Rough figures, taken from calculations and perturbed at random

approximate DFT-HSE06 gives the Li<sub>Ga</sub>-Be<sub>i</sub> associate in wurtzite GaN (remark: Li_Ga–Be_i(0) can rearrange into a lower defect; Li_Ga–Be_i(0) is lower with its parts further apart; Li_Ga–Be_i can rearrange into a lower defect) a pair binding energy (isolated defects minus complex) for (Li<sub>Ga</sub>–Be<sub>i</sub>) (q = 0) formed from Li<sub>Ga</sub> (q = -2) + Be<sub>i</sub> (q = +2) of 4.03 eV.

approximate DFT-HSE06 gives the Al<sub>Si</sub>-Al<sub>Si</sub> associate in 4H-SiC a pair binding energy (isolated defects minus complex) for (Al<sub>Si</sub>–Al<sub>Si</sub>) (q = -2) formed from Al<sub>Si</sub> (q = -1) + Al<sub>Si</sub> (q = -1) of -0.61 eV.

approximate DFT-HSE06 gives the Be<sub>B</sub>-Si<sub>B</sub> associate in hexagonal BN (remark: Be_B–Si_B(-2) may not be converged) a (0/2-) level relative to the valence band maximum of 4.24 eV.

approximate DFT-HSE06 predicts that the point defect V<sub>Ge</sub> in alpha-quartz GeO<sub>2</sub> (remark: v_Ge can rearrange into a lower defect) has a (0/2-) level relative to the valence band maximum of 4.13 eV.

approximate DFT-HSE06 predicts that the Y<sub>Hf</sub>-Y<sub>Zr</sub> associate in ordered Hf<sub>0.5</sub>Zr<sub>0.5</sub>O<sub>2</sub> (Pc) (alloy with ordered site occupancy) (remark: the host may rearrange around Y_Hf–Y_Zr(+1)) has a (+/0) level relative to the valence band maximum of 0.27 eV.

approximate DFT-HSE06 gives the Zr<sub>Sc</sub>-H<sub>i</sub> associate in cubic Sc<sub>2</sub>O<sub>3</sub> (Ia-3) a pair binding energy (isolated defects minus complex) for Fermi level in the middle of the gap of -0.09 eV.

approximate DFT-HSE06 gives the F<sub>O</sub>-Mg<sub>Si</sub> associate in α-quartz SiO<sub>2</sub> (remark: the host may rearrange around F_O–Mg_Si(+1)) a (+/0) level relative to the valence band maximum of 1.3 eV.

approximate DFT-HSE06 gives the Ca<sub>Hf</sub>-Cu<sub>i</sub> associate in monoclinic HfO<sub>2</sub> (P2<sub>1</sub>/c) a (-/3-) level relative to the valence band maximum of 4.86 eV.

approximate DFT-r2SCAN gives Ni diffusing interstitially in zinc-blende GaAs (F-43m) (charge state 0) a migration barrier in all three dimensions of 0.5 eV.

approximate DFT-HSE06 predicts that the Hf<sub>La</sub>-N<sub>O</sub> associate in hexagonal La<sub>2</sub>O<sub>3</sub> (remark: a level of Hf_La–N_O(-1) may be missing) has a (-/2-) level's depth below the conduction band minimum of 0.37 eV.

approximate DFT-HSE06 predicts that the Mg<sub>Ga</sub>-N<sub>P</sub> associate in 3C-GaP has a pair binding energy (isolated defects minus complex) for (Mg<sub>Ga</sub>–N<sub>P</sub>) (q = -1) formed from Mg<sub>Ga</sub> (q = -1) + N<sub>P</sub> (q = 0) of 0.38 eV.

approximate DFT-HSE06 gives Hf on Al's site next to a vacancy of N in wurtzite AlN (P63mc) a pair binding energy (isolated defects minus complex) for Fermi level in the middle of the gap of -0.45 eV.

approximate DFT-HSE06 gives the Au<sub>Si</sub>-Fe<sub>i</sub> associate in c-Si (remark: at or just beyond a band edge in HSE06) a (-/2-) level relative to the valence band maximum of 1.32 eV.

approximate DFT-r2SCAN gives As migration by the interstitial mechanism in CdTe (F-43m) (zinc-blende, charge +1) a migration barrier in all three dimensions of 0.76 eV.

approximate DFT-HSE06 gives the Ca<sub>Al</sub>-Ti<sub>Al</sub> associate in alpha-Al<sub>2</sub>O<sub>3</sub> (R-3c) a pair binding energy (isolated defects minus complex) for Fermi level at the conduction band minimum of -0.4 eV.

approximate DFT-r2SCAN predicts that Sn migration by the vacancy mechanism in In2O3 (Ia-3) (bixbyite, on In's site, paired with a vacancy of In, charge -2) has a migration barrier in all three dimensions of 2.66 eV.

approximate DFT-HSE06 gives Mg diffusing interstitially in wurtzite BeO (P6<sub>3</sub>mc) (charge state +2) (remark: In r2SCAN a form with the displaced host atom further from the guest, or the host further rearranged, lies up to 0.2 eV below the lowest compact form) a migration energy barrier E<sub>m</sub> parallel to the (0 0 1) plane of 0.96 eV.

approximate DFT-HSE06 predicts that the B<sub>Si</sub>-H<sub>i</sub> associate in sinoite (Si<sub>2</sub>N<sub>2</sub>O) has a pair binding energy (isolated defects minus complex) for (B<sub>Si</sub>–H<sub>i</sub>) (q = 0) formed from B<sub>Si</sub> (q = -1) + H<sub>i</sub> (q = +1) of 1.67 eV.

approximate DFT-r2SCAN gives Br diffusing interstitially in diamond-cubic C (Fd-3m) (charge state -1) (remark: r2SCAN's barrier changed by +0.36 eV from the smaller supercell to the larger, so it may not be converged in the cell's size) a migration barrier in all three dimensions of 5.7 eV.

approximate DFT-HSE06 gives the Be<sub>B</sub>-Si<sub>B</sub> associate in zinc-blende BAs a pair binding energy (isolated defects minus complex) for (Be<sub>B</sub>–Si<sub>B</sub>) (q = 0) formed from Be<sub>B</sub> (q = -1) + Si<sub>B</sub> (q = +1) of 0.31 eV.

approximate DFT-r2SCAN predicts that B migration by the vacancy mechanism in AlAs (F-43m) (zinc-blende, on Al's site, paired with a vacancy of Al, charge -3) (remark: The lowest form's or the saddle's largest moves, in the smaller cell and then in HSE06, add up to over 0.8 Å, so HSE06's value is less sure) has a migration barrier in all three dimensions of 2.94 eV.

approximate DFT-HSE06 gives the P<sub>Ge</sub>-V<sub>Si</sub> associate in zinc-blende Si<sub>0.5</sub>Ge<sub>0.5</sub> (alloy with ordered site occupancy) a pair binding energy (isolated defects minus complex) for (P<sub>Ge</sub>–V<sub>Si</sub>) (q = +1) formed from P<sub>Ge</sub> (q = +1) + V<sub>Si</sub> (q = 0) of 1.11 eV.

approximate DFT-HSE06 gives F on S's site next to F on S's site in 2H-MoS2 (P63/mmc) a (0/-) level relative to the valence band maximum of 0.93 eV.

approximate DFT-HSE06 gives the F<sub>O</sub>-N<sub>O</sub> associate in MgO (Fm-3m) (remark: F_O–N_O(+4) may not be converged) a (4+/2+) level relative to the valence band maximum of 0.29 eV.